Predictions of a model fitted to DFT for real and hypothetical materials:

With ML-r²SCAN+rVV10, we obtain for Bi1 Na1 Te2 (#12) a vibrational Helmholtz energy A_vib at 600 K of -252 meV atom⁻¹.
With ML-r²SCAN, we obtain for Ca1 Pd4 Y3 (#123) a K of 84 GPa.
With ML-r²SCAN+rVV10 shifted to the HSE06 gap, we obtain for Ag1 As1 Ba3 Mg1 P2 Sr1 (#14) a birefringence in the long-wavelength limit of 0.244.
With ML-r²SCAN and r²SCAN+rVV10, we obtain for Br10 Cl1 Cs2 Na5 Rb4 (#2) an ionic contribution to the dielectric constant of 3.40.
Calculations on Ca7 Hf1 Pt16 (#25) with ML-r²SCAN yield an abs. cross section per particle volume (small sphere in water, 700–1350 nm) of 4.89 μm²/μm³.
With ML-r²SCAN+U, we obtain for O6 Ti1 V1 Y2 (#14) an energy of the lowest non-ferromagnetic order relative to the ferromagnetic state of -10 meV per magnetic atom.
Calculations on Al2 Co2 Zn1 (#127) with ML-r²SCAN yield a spectral extent of optical hyperbolicity of 0.000 eV.
With ML-r²SCAN, we obtain for Co12ZnBi3 (P4/mmm) a solar-weighted absorptance of an optically thick sample of 36.9 %.